Estimates from a network trained on simulations for possibly hypothetical materials (not first-principles results).

compound	functional	remark	result
P-62m CaAgAs(0001) on Fm-3m ZrO2(111)	ML-r2SCAN+rVV10 with HSE06 band edges	-	valence band offset of CaAgAs with respect to ZrO2 4.99 eV
Pnma SrY2O4(001) on Pmc21 AlGaN2(100) [wurtzite (11-20)]	ML-r2SCAN+rVV10 with HSE06 band edges	-	valence band offset of SrY2O4 with respect to AlGaN2 -1.10 eV
InGaAs2(100) [zincblende (110)]/hexagonal silicon nitride (10-10) interface, lattice match 2	ML-r2SCAN+rVV10 with HSE06 band edges	-	valence band offset of InGaAs2 with respect to Si3N4 1.47 eV
lead selenide (110)/chromium disilicide (10-10) interface	ML-r2SCAN+rVV10 with HSE06 band edges	-	valence band offset of PbSe with respect to CrSi2 -0.27 eV
Fm-3m Li3Sb(110) on Fd-3m Si(111)	ML-r2SCAN+rVV10 with HSE06 band edges	-	valence band offset of Li3Sb with respect to Si 0.08 eV
Fm-3m RbH(110) on P-3m1 La2O3(0001), fit 3	ML-r2SCAN+rVV10 with HSE06 band edges	-	valence band offset of RbH with respect to La2O3 0.91 eV
trigonal praseodymium(III) oxide (0001)/strontium yttrium oxide (001) interface	ML-r2SCAN+rVV10 with HSE06 band edges	4f levels left out	valence band offset of Pr2O3 with respect to SrY2O4 0.20 eV
indium phosphide (110)/mercuric iodide (001) interface	ML-r2SCAN+rVV10 with HSE06 band edges	-	valence band offset of InP with respect to HgI2 0.88 eV
magnesium chloride (0001)/strontium carbonate (100) interface	ML-r2SCAN+rVV10 with HSE06 band edges	-	valence band offset of MgCl2 with respect to SrCO3 -1.91 eV
P-3m1 SrMg2Bi2(0001) on P-6c2 BaTiSi3O9(0001)	ML-r2SCAN+rVV10 with HSE06 band edges	-	valence band offset of SrMg2Bi2 with respect to BaTiSi3O9 4.21 eV
YCuO2(11-20)/lanthanum gallate (110) interface	ML-r2SCAN+rVV10 with HSE06 band edges	-	valence band offset of YCuO2 with respect to LaGaO3 2.00 eV
YAG(110)/TiPtGe(110) interface, lattice match 2	ML-r2SCAN+rVV10 with HSE06 band edges	-	valence band offset of Y3Al5O12 with respect to TiPtGe -3.89 eV
cubic germanium telluride (111)/BST50(110) [perovskite (100)] interface	ML-r2SCAN+rVV10 with HSE06 band edges	-	valence band offset of GeTe with respect to BaSrTi2O6 3.19 eV
AlGaN2(010) [wurtzite (10-10)]/strontium pyroborate (001) interface, lattice match 2	ML-r2SCAN+rVV10 with HSE06 band edges	-	valence band offset of AlGaN2 with respect to Sr2B2O5 1.43 eV
tungsten disulfide (0001)/PrSF(001) interface	ML-r2SCAN+rVV10 with HSE06 band edges	4f levels left out	valence band offset of WS2 with respect to PrSF 1.51 eV
Pm-3m Ca3PN(100) on Fm-3m SrSe(100)	ML-r2SCAN+rVV10 with HSE06 band edges	-	valence band offset of Ca3PN with respect to SrSe 2.21 eV
Fm-3m CaTe(100) on P4/nmm Ba2OTe(001)	ML-r2SCAN+rVV10 with HSE06 band edges	-	valence band offset of CaTe with respect to Ba2OTe 0.53 eV
Fdd2 Sr3P4(110) on I-42d AgGaS2(110)	ML-r2SCAN+rVV10 with HSE06 band edges	-	valence band offset of Sr3P4 with respect to AgGaS2 0.91 eV
F-43m BP(110) on P-3m1 Ge2Sb2Te5(0001)	ML-r2SCAN+rVV10 with HSE06 band edges	-	valence band offset of BP with respect to Ge2Sb2Te5 -0.71 eV
lithium chloride (100)/CaPdF6(01-12) interface	ML-r2SCAN+rVV10 with HSE06 band edges	-	valence band offset of LiCl with respect to CaPdF6 1.91 eV
Cc Cu2SiS3(010) on F-43m ZnSe(110)	ML-r2SCAN+rVV10 with HSE06 band edges	-	valence band offset of Cu2SiS3 with respect to ZnSe 0.57 eV
platinum diphosphide (110)/germanium(111) interface	ML-r2SCAN+rVV10 with HSE06 band edges	-	valence band offset of PtP2 with respect to Ge -0.83 eV
Sm2O2Se(01-11)/indium antimonide (110) interface	ML-r2SCAN+rVV10 with HSE06 band edges	4f levels left out	valence band offset of Sm2O2Se with respect to InSb -1.29 eV
calcium titanate (010)/hexagonal copper aluminum oxide (11-20) interface	ML-r2SCAN+rVV10 with HSE06 band edges	-	valence band offset of CaTiO3 with respect to CuAlO2 -1.87 eV
magnesium phosphide (110)/rhombohedral alumina(01-12) interface	ML-r2SCAN+rVV10 with HSE06 band edges	-	valence band offset of Mg3P2 with respect to Al2O3 3.51 eV
lanthanum zirconate (110)/hafnium trisulfide (001) interface	ML-r2SCAN+rVV10 with HSE06 band edges	-	valence band offset of La2Zr2O7 with respect to HfS3 0.09 eV
hexagonal molybdenum ditelluride (0001)/strontium pyroniobate (010) interface	ML-r2SCAN+rVV10 with HSE06 band edges	-	valence band offset of MoTe2 with respect to Sr2Nb2O7 2.42 eV
MgPSe3(0001)/rhombohedral alumina(01-12) interface	ML-r2SCAN+rVV10 with HSE06 band edges	-	valence band offset of MgPSe3 with respect to Al2O3 1.35 eV
BaCu2S2(001)/tungsten disulfide (0001) interface	ML-r2SCAN+rVV10 with HSE06 band edges	-	valence band offset of BaCu2S2 with respect to WS2 0.42 eV
beryllium selenide (110)/bismuth indate (010) interface	ML-r2SCAN+rVV10 with HSE06 band edges	-	valence band offset of BeSe with respect to BiInO3 1.43 eV
Fm-3m KF(100) on Fm-3m Tl2PtCl6(111)	ML-r2SCAN+rVV10 with HSE06 band edges	-	valence band offset of KF with respect to Tl2PtCl6 -0.82 eV
hafnium triselenide (10-1)/AlInN2(100) [wurtzite (11-20)] interface	ML-r2SCAN+rVV10 with HSE06 band edges	-	valence band offset of HfSe3 with respect to AlInN2 1.41 eV